Estimated by a model fitted to DFT

When Te on O's site next to interstitial H in monoclinic HfO2 in P21/c is calculated with ML-DFT-HSE06, the E_bind (Te_O⁺⁴ + H_i⁺¹ ⇌ (Te_O–H_i)⁺⁵, positive if bound) is -0.42 eV.